Estimates, from a fitted model

For each compound: ML-estimated volume per atom [Å^3]; ML-estimated bulk modulus K [GPa]; ML-estimated thermal conductivity k [W/(m K)]; ML-estimated modulus of rigidity [GPa]
Hf₄Si₅H₆N₂Br₁₀ | 22.9 17.9 2.1 11.3
CsAg2S | 27.7 29.2 0.47 10.3
Ca₄LiAs₃O₁₂ | 13.15 81 2.2 38.8
Sc₅SiSb₃ | 22.1 81 3.4 48.6
Na₃H₂₄RuCl₆O₁₂ | 11.07 20.6 1.6 10.1
Sn₅Rb₃H₁₀Cl₃ (Cmcm, no. 63) | 22.4 12.8 1.4 7.7
Mn₂SrNa₂N₂ | 17.14 55 3.2 29.9
Cr₄Ni₂C | 10.82 205 3.9 97
NaCr2YH4O10 (C2/m) | 11.57 45.8 2.2 21.6
SbNdSi₂O₈ | 12.71 123 3.5 61
NaP₂F₇ (P2₁/c, no. 14) | 15.57 11.9 1.6 6.6
MnTbSi₄ | 15.68 119 6.9 89
K3SmGe2O7 | 16.70 62 1.6 28.9
Ba₈HF₆Li₂O₃Os | 21.5 44.1 1.0 20.8
VTeI3F6 | 23.1 13.2 0.74 7.0
CsCaH8Li2O8 | 10.44 24.8 1.5 14.0